ML estimates for real and hypothetical materials (not calculations):

We ran ML-r2SCAN on largely disordered ZrNi on amorphous ZrO2 with 2 O/nm² between them (remark: a learned potential made the glass; this method failed a lab check) and found that its gate electrode EWF is 3.60 eV.
When PdAuBi6 (space group R-3) is calculated with ML-r²SCAN+rVV10, the elastic shear modulus is 13.6 GPa.
We ran ML-r2SCAN on crystalline Pb3Ru on amorphous HfO2 with 4.5 O/nm² between them (remark: a learned potential made the glass) and found that its unrelaxed interfacial separation energy per unit area is 1.86 J m-2.
We ran ML-r2SCAN on NaY2AgS4O16 (space group R3) and found that its high-frequency dielectric constant ε∞ is 2.56.